| Formula | Symmetry | Case | Theory | Remark | Charge-state transition level (0/−) referenced to the VBM [eV] |
|---|---|---|---|---|---|
| ZnSiO$_{3}$ | R$\bar{3}$, No. 148 | O vacancy (V$_{O}$) | ML-HSE06 hybrid DFT | further charges may be stable | 5.8 |
| AgAuInGaTe$_{4}$ | I$\bar{4}$, No. 82 | Te vacancy (V$_{Te}$) | ML-HSE06 hybrid DFT | further charges may be stable | 0.5 |
| zinc tin selenide (Zn2SnSe4) | I-4 | Er substituting for Sn | ML-r2SCAN+rVV10 with HSE06 band edges | further charges may be stable; 4f levels left out | 0.3 |
| Ag$_{2}$CdGeSe$_{4}$ | I$\bar{4}$, No. 82 | Al incorporated on the Ge sublattice (Al$_{Ge}$) | ML-HSE06 hybrid DFT | further charges may be stable | 0.0 |
| InB$_{2}$As$_{3}$ | Cc, No. 9 | As on the In site (As$_{In}$) | ML-r2SCAN+rVV10 with HSE06 band edges | further charges may be stable | 1.4 |
| SrAl$_{4}$O$_{7}$ | C2/c, No. 15 | Co incorporated on the O sublattice (Co$_{O}$) | ML-r2SCAN with HSE06 band edges | further charges may be stable | 4.2 |
| BaAc$_{4}$Si$_{5}$O$_{17}$ | P2$_{1}$/m, No. 11 | Sr incorporated on the Ba sublattice (Sr$_{Ba}$) | ML-r2SCAN with HSE06 band edges | further charges may be stable | 6.2 |
| RbNbBSe$_{5}$ | C2, No. 5 | Cl incorporated on the Se sublattice (Cl$_{Se}$) | ML-r2SCAN+rVV10 with HSE06 band edges | further charges may be stable | 1.0 |
| ordered SrZnTeSe$_{0.5}$S$_{0.5}$ | P3m1, No. 156 | S vacancy (V$_{S}$) | ML-DD-RSH-CAM | further charges may be stable | 2.3 |
| Al$_{3}$OF$_{7}$ | C2, No. 5 | O vacancy (V$_{O}$) | ML-r2SCAN with HSE06 band edges | further charges may be stable | 8.1 |
| LuYN$_{2}$ | R$\bar{3}$m, No. 166 | Lu self-interstitial (Lu$_{i}$) | ML-HSE06 hybrid DFT | further charges may be stable | 1.6 |
| CaY$_{2}$ZrO$_{6}$ | R3, No. 146 | Nb incorporated on the Zr sublattice (Nb$_{Zr}$) | ML-HSE06 hybrid DFT | further charges may be stable | 5.0 |